film of BaF2(110) on ZnSe(111)A by ML-r²SCAN+rVV10 with HSE06 band edges -> E_v(BaF2) - E_v(ZnSe) -4.6 eV
film of Ce(001) on ZrSi2(001) by ML-r²SCAN+rVV10 (remark: this method failed a lab check) -> W_sep 2.9 J/m²
Ge2Rb2Se5 (Cm), selenium on the rubidium site (Se_{Rb}) by ML-HSE06 (remark: further charges may be stable) -> (0/−) level relative to the valence band maximum 1.2 eV
ordered GaSb0.125As0.875 (Pmn21), arsenic monovacancy (V_{As}) by ML-DD-RSH-CAM (remark: further charges may be stable) -> (+/0) level relative to the valence band maximum 0.7 eV
NdPtIn3 (I4mm), (213) surface by ML-r²SCAN+rVV10 -> workfunction 4.0 eV
AlLa/HfO2 stack, with 4.5 interfacial O atoms per nm² by ML-r2SCAN (remark: a learned potential made the glass; this method failed a lab check) -> eWF 3.3 eV
CaIn2O6Zr (R3), zirconium-site niobium (Nb_{Zr}) by ML-r²SCAN with HSE06 band edges (remark: further charges may be stable) -> (0/−) level relative to the valence band maximum 4.4 eV
Al2Mn3Si3 (1-31) surface (P-1) by ML-r2SCAN -> workfunction 4.4 eV